Learned estimates of DFT results for materials that may not exist (not first-principles results):

| compound | space group | case | method | remark | result |
|---|---|---|---|---|---|
| monoclinic CuPt$_{3}$ | C2/m, no. 12 | - | ML-r²SCAN | - | estimated energy band gap 0.00 eV |
| crystalline Zr$_{3}$Ta deposited on a-HfO$_{2}$, interfacial oxygen 4.5 nm⁻² | - | - | ML-r²SCAN | a learned potential made the glass | W$_{sep}$ (unrelaxed) 3.45 J m⁻² |
| amorphous Al44La35Mg21 oxide | - | - | ML-r2SCAN+rVV10 | a learned potential made the glass | density 4.52 g/cc |
| amorphous Y47Zr20Ni17Ti16 oxide | - | - | ML-r2SCAN+rVV10 | a learned potential made the glass | elastic modulus 121 GPa |
| monoclinic As$_{4}$Ba$_{3}$Cd$_{2}$ | C2/m, no. 12 | (041) facet | ML-r2SCAN+rVV10 | - | specific surface energy 0.71 J m⁻² |
| HfZr3Ga2 | Fmm2 | - | ML-r²SCAN | - | ΔE$_{f}$ -0.51 eV per atom |
| Al | Fm-3m | dilute Ag solute | ML-r²SCAN | - | solution energy E$_{sol}$ (elemental solute reference) 0.21 eV |
| rhombohedral Ag$_{4}$Mo$_{7}$ | R$\bar{3}$m, no. 166 | - | ML-r²SCAN | - | shear elastic modulus 59 GPa |
| triclinic C$_{15}$H$_{21}$NO$_{2}$ | P$\bar{1}$, no. 2 | - | ML-HSE06 | - | high-frequency relative permittivity 2.65 |
| hexagonal NbSn | P6$_{3}$/mmc, no. 194 | one tin and one niobium atom with their lattice sites swapped, charge: 0 | ML-r²SCAN | - | energy cost of swapping two nearby atoms 2.70 eV |
| monoclinic Nb$_{2}$O$_{5}$Zr | P2$_{1}$/c, no. 14 | - | ML-r2SCAN+rVV10 | - | ΔE$_{f}$ -3.04 eV per atom |
| Re(0001) in contact with Al-ended Ti$_{3}$AlC$_{2}$(0001) (312 MAX structure) | - | - | ML-r2SCAN+rVV10 | this method failed a lab check | work of interfacial separation per unit area 4.22 J m⁻² |